These calculated values have been blurred a little, so none is exact

Task: estimate the approximate HSE06 result for Be on Ga's site next to interstitial F in wurtzite GaN (P63mc) (remark: Be_Ga–F_i(+1) can rearrange into a lower defect; Be_Ga–F_i can rearrange into a lower defect).
Answer: ε(+1/0) above the valence band maximum 0.31 eV

Task: estimate the approximate HSE06 result for Ge on Si's site next to a vacancy of Si in α-quartz SiO2 (remark: Ge_Si–v_Si(-2) can rearrange into a lower defect; Ge_Si–v_Si(-2) may not be converged; Ge_Si–v_Si(-4) has rearranged away from the named sites; Ge_Si–v_Si(-4) may not be converged; Ge_Si–v_Si can rearrange into a lower defect).
Answer: energy of the -2/-4 transition above the valence band top 5.6 eV

Q: What does approximate HSE06 give for Ge substituting for Zr as a nearest neighbour of a single Al atom replacing Zr in monoclinic ZrO2 (remark: the host may rearrange around Al_Zr–Ge_Zr(+1); the host may rearrange around Al_Zr–Ge_Zr(+2))?
A: The +2/+1 level relative to the VBM is 0.42 eV.

Q: What does approximate HSE06 give for a complex of a Lu atom occupying a Hf site and a F atom at an interstitial site in monoclinic HfO2 (remark: Lu_Hf–F_i(+1) can rearrange into a lower defect; the host may rearrange around Lu_Hf–F_i(+1); a lower state of Lu_Hf–F_i(+1) may be missing; Lu_Hf–F_i(0) can rearrange into a lower defect; the host may rearrange around Lu_Hf–F_i(0); Lu_Hf–F_i can rearrange into a lower defect)?
A: The thermodynamic charge transition level (+1/0) from the valence band is 0.38 eV.